Machine-learning estimates, not calculations

HfZrO4 [Pc], first-neighbour pair formed by Y on the Hf sublattice and an interstitial O atom, an ordered alloy / ML-predicted HSE06 / energy lowering upon pairing, Y_Hf(-1) + O_i(-2) → Y_Hf–O_i(-3): 0.11 eV
monoclinic HfO2, Nb on Hf's site next to interstitial Na / ML-estimated HSE06 / binding energy (attraction positive) for Nb_Hf(-1) + Na_i(0) → Nb_Hf–Na_i(-1): 0.4 eV
zinc-blende InP [F-43m], Ca on the In site paired with a vacancy on the P site / ML-predicted HSE06 / Fermi-level-dependent binding energy at the valence band's top: 1.17 eV
Al, Be_Al–V_Al complex, fcc / surrogate r2SCAN / rate-limiting migration barrier: 1.17 eV
SiC [P63mc], vacancy-mediated Cl diffusion, 4H, on Si's site, paired with a vacancy of Si, charge -1 / ML-HSE06 / diffusion barrier: 5.15 eV
silicon, nearest-neighbour pair of the Pd-on-Si substitution and Pt substituting for Si / estimated HSE06 (remark: shallow levels aren't counted) / transition level above valence band (+2/+1): 0.06 eV
wurtzite ZnO, Li on Zn's site next to Sc on Zn's site / estimated HSE06 / complex binding energy for total charge 0: 0.59 eV
diamond, nearest-neighbor pair of interstitial F and Al substituting for C / surrogate HSE06 / binding energy of the neutral pair: 3.03 eV
beta-Ga2O3 [C2/m], complex of Cl in place of one O atom and W at a Ga site / estimated HSE06 / binding energy for E_F pinned at the conduction band's bottom: 0.01 eV
Y2O3 [Ia-3], migration of interstitial Cu, bixbyite, charge +2 / ML-r2SCAN / rate-limiting migration barrier: 0.93 eV
α-quartz SiO2, single Cu interstitial with an extra N atom between lattice sites as its nearest neighbour / ML-predicted HSE06 / charge-neutral pair binding energy: 4.63 eV
In2O3 [Ia-3], diffusing Ge interstitials in the +2 charge state, bixbyite / surrogate HSE06 / activation energy for migration: 1.38 eV
α-Al2O3 [R-3c], substitutional P on the Al site and Be occupying one Al site on neighbouring sites / ML-predicted HSE06 / binding energy of the pair in charge state +1: 1.29 eV
SnO, +1 state of Ta in interstitial configuration, tetragonal / surrogate r2SCAN / migration barrier: 1.26 eV
hexagonal La2O3 [P-3m1], Ti on La's site next to interstitial H / ML-HSE06 (remark: shallow levels aren't counted) / +2/0 ionization level above the VBM: 3.25 eV
garnet Y3Al5O12, interstitial Co atoms in charge state +2 / estimated HSE06 / energy barrier for diffusion (excluding formation): 0.72 eV
wurtzite GaN, Li on the Ga sublattice paired with the Sn_Ga substitutional defect at nearest-neighbour distance / estimated HSE06 / binding energy of the neutral pair: 3.23 eV
zinc-blende CdTe, Ag on Cd's site next to Sn on Cd's site / surrogate HSE06 / fixed-charge binding energy (q = -1): 0.11 eV
GeO2, vacancy-assisted C on Ge sites (with V_Ge) with charge -4, rutile / ML-r2SCAN / activation energy for migration: 2.79 eV
Sc2O3, interstitial As atom carrying total charge +3, bixbyite / ML-estimated r2SCAN / long-range migration barrier: 1.85 eV
molybdenite (MoS2) [P63/mmc], single Ga atom replacing S next to a vacancy on the S sublattice / surrogate HSE06 (remark: shallow levels aren't counted) / ε(-1/-2) referenced to the valence band edge: 1.23 eV
SiGe, ordered as zinc blende (the real alloy is random), first-neighbour pair formed by one Cd atom in place of a host Ge atom and one Co atom in an interstitial position / ML-predicted HSE06 / stabilization energy of the pair in Cd_Ge(-2) + Co_i(+1) → Cd_Ge–Co_i(-1): 0.96 eV
cubic BN, 1NN complex of O occupying one N site with Zn at a site normally held by B / surrogate HSE06 (remark: shallow levels aren't counted) / +1/0 charge-state transition energy above the VBM: 0.12 eV
ZrO2, Ni interstitial carrying total charge +1, tetragonal / ML-r2SCAN / rate-limiting migration barrier: 1.72 eV